All results below come from a machine-learned surrogate that estimates what the named method would give; none is a calculation or measurement. Some random noise has been added.

Q: What is the ML-HSE06 hybrid DFT Eb for neutral pair from neutral constituents (positive = bound) for a Bi–Mn defect pair (Bi(N)–Mn(i)) in wurtzite AlN? A: 1.3 eV.
For reference, the ML-HSE06 hybrid DFT Eb (neutral pair from neutral constituents, energy released on pairing) for an Al-for-Ga substitution neighboring a Hf-for-Ga substitution in GaP is 0.3 eV.
According to ML-HSE06 hybrid DFT, the complex binding energy (> 0 is attractive) for neutral defects for Ge on In's site next to La on In's site in InGaZnO4 (P2/m, an ordered alloy) equals about 0.4 eV.
For a Sc–Cu defect pair (Sc_i–Cu_Al) in θ-Al2O3, ML-HSE06 hybrid DFT gives the binding energy (positive if they attract) (between neutral defects) as about 9.1 eV.
ML-HSE06 hybrid DFT predicts the E$_{b}$ (neutral defects, positive = bound) for a vacancy of O next to Sb on Zn's site in wurtzite ZnO (P63mc) to be 1.14 eV.
Using ML-HSE06 hybrid DFT, we find that the binding energy Eb for neutral pair from neutral constituents (positive means attraction) for a defect pair of a fluorine-for-oxygen substitution and a lanthanum-for-hafnium substitution in ordered Hf0.5Zr0.5O2 (Pc, no. 7, ordered alloy structure) is 5.12 eV.
For a system consisting of single-layer tungsten diselenide containing a single magnesium atom replacing W and a single molybdenum adatom as nearest neighbours, the ML-HSE06 hybrid DFT binding energy (separated minus paired, all defects neutral) is 2.66 eV.
Here the binding energy for neutral pair from neutral constituents (energy cost of separating the pair) for a complex of hydrogen replacing oxygen and an interstitial vanadium atom in rhombohedral perovskite lanthanum aluminate is given by ML-HSE06 hybrid DFT as 2.2 eV.
